Machine-learning estimates, not calculations

Fd-3m La2Zr2O7(110) on F-43m HoNiSb(110) by ML-r²SCAN+rVV10 -> interfacial work of separation 0.92 J/m^2
cubic TaN (100)/cubic V₃Si (100) by ML-r²SCAN+rVV10 -> interfacial work of separation 3.25 J/m^2
cubic ScPt₃ (111)/hexagonal Hf (0001) by ML-r²SCAN+rVV10 -> interfacial work of separation 5.04 J/m^2
cubic ScPd₃ (110)/cubic Co₂MnAl (110) by ML-r²SCAN+rVV10 -> interfacial work of separation 3.88 J/m^2